Estimates, from a fitted model

Columns: ML-estimated polycrystalline bulk modulus [GPa]; ML-estimated thermal conductivity [W m⁻¹ K⁻¹]
CSeTi2 | 172, 21.2
Ag0.2Cu0.8S | 79, 8.1
Zn2CaTl2(CuO4)2 | 140, 2.41
CoEr5La | 46.0, 0.78
Hg3O8V2 (Cmce) | 76, 1.75
KMo3Zn2 (P4132) | 95, 16.2
Lu2O | 108, 12.0
Bi2CaSn (I-42d) | 42.8, 13.4
NiSbTe3 | 43.1, 7.8
ClCu5Fe2O10Rb | 76, 2.56
Mg6Ni16Si6.79Ge0.21 | 151, 20.5
Te0.97Se0.03 | 19.7, 1.43
Sr1.98Ca0.02TiO4 | 136, 2.64
AgErRuS4 | 87, 1.22
HfBrZrTi | 87, 12.8
Mo3Sb5.2Te1.8 | 110, 4.23
CrNaS6Si2 | 36.7, 1.51
Fe2.925Ca0.081Mg0.069Al1.9Si2.9Ge0.1O12 (Ia-3d) | 177, 4.27
Ru4Sb12Ti (Im-3) | 105, 2.04
BeH4K2 | 17.7, 3.62
HgSe0.56S0.44 | 55, 0.82
YbO3 | 105, 3.10
PdV2 (Fd-3m) | 200, 17.7
H6Se6V3Y | 44.8, 2.23